Surrogate-model predictions

zinc-blende GaP, substitutional C on the P site adjacent to Mg at a site normally held by Ga by ML-estimated HSE06 → binding energy of the -1 complex 0.07 eV
BN, Co atom at an interstitial site in charge state +2, hexagonal by estimated HSE06 → migration enthalpy 0.41 eV
B3 AlAs, vacancy of Al next to interstitial Mn by ML-HSE06 → binding energy for all-neutral constituents 2.91 eV
zinc-blende GaSb in F-43m, Ga monovacancy immediately neighbouring a single S atom replacing Sb by surrogate HSE06 → complex binding energy for total charge 0 0.84 eV
InGaZnO4 in P2/m, one Mg atom in place of a host Ga atom and the Co_i defect side by side, an ordered alloy by ML-estimated HSE06 (remark: shallow levels aren't counted) → transition level above valence band (+2/+1) 0.57 eV
silicon, 1NN complex of the Co_i defect with a single Si vacancy by ML-predicted HSE06 (remark: shallow levels aren't counted) → transition level above valence band (+1/0) 0.13 eV
2H-MoS2 in P63/mmc, complex of a Ga atom occupying a Mo site and Re at a Mo site by surrogate HSE06 (remark: shallow levels aren't counted) → energy of the -1/-2 transition above the valence band top 0.89 eV
HfO2 in Pca21, tungsten substituting for hafnium paired with an extra, interstitial copper atom by estimated HSE06 → binding energy for W_Hf(-4) + Cu_i(-1) → W_Hf–Cu_i(-5) 0.83 eV
silicon carbide in P6₃mc, diffusion of interstitial vanadium, 4H, neutral charge state by surrogate r2SCAN → migration barrier 2.73 eV
Ge-I, B on Ge's site next to Sb on Ge's site by ML-HSE06 → pair binding energy (B_Ge(-1) + Sb_Ge(+1) → B_Ge–Sb_Ge(0)) 0.34 eV
Al2O3, substitutional Si on the O sublattice diffusing with a O vacancy carrying total charge 0, θ-phase by estimated r2SCAN → activation energy for migration 3.22 eV
bixbyite In2O3, complex of one O atom in an interstitial position and the Co interstitial at nearest-neighbour separation by ML-predicted HSE06 (remark: shallow levels aren't counted) → energy of the +2/+1 transition above the valence band top 1.31 eV
baddeleyite (ZrO2), complex of the Cu interstitial and one S atom in place of a host O atom at nearest-neighbour separation by ML-HSE06 → binding energy of the pair in charge state +8 -1.81 eV
trigonal germanium dioxide in #152, interstitial vanadium diffusion, α-quartz, +1 charge state by estimated DFT (r2SCAN) → migration barrier 1.08 eV
ZB GaAs, Mo on Ga's site next to S on As's site by ML-predicted HSE06 → equilibrium binding energy at mid-gap 0.26 eV
β-Ga2O3, Sc on Ga's site next to a vacancy of O by ML-HSE06 → binding energy (positive if they attract) (between neutral defects) -0.17 eV
wurtzite GaN, complex of an interstitial Ga atom and the Cl_i defect at nearest-neighbour separation by ML-estimated HSE06 (remark: shallow levels aren't counted) → +3/+2 thermodynamic level (from VBM) 1.03 eV
YF3 in Pnma, migration of interstitial As, orthorhombic, charge +3 by surrogate r2SCAN → diffusion barrier 1.77 eV
zinc-blende InP in F-43m, nearest-neighbor pair of interstitial copper and the indium vacancy by estimated HSE06 (remark: shallow levels aren't counted) → thermodynamic 0/-1 level above the valence band 0.32 eV
rutile SnO2 in P42/mnm, interstitial H atom immediately neighbouring interstitial Cu by estimated HSE06 (remark: shallow levels aren't counted) → ε(+3/+2) − E_V 1.09 eV
MgO in Fm-3m, palladium migration by the interstitial mechanism, rock-salt, charge +1 by estimated HSE06 → diffusion barrier 0.46 eV
rock-salt TiC, Pd(C) diffusing via V(C) by ML-r2SCAN → activation energy for migration 4.66 eV
anatase TiO2 in I41/amd, complex of Cu substituting for Ti and Sn in place of one Ti atom by ML-predicted HSE06 (remark: shallow levels aren't counted) → energy of the -2/-3 transition above the valence band top 1.91 eV
β-Si3N4, In occupying one Si site as a nearest neighbour of substitutional O on the N site by ML-predicted HSE06 → complex binding energy, In_Si(-1) + O_N(-1) → In_Si–O_N(-2) 0.2 eV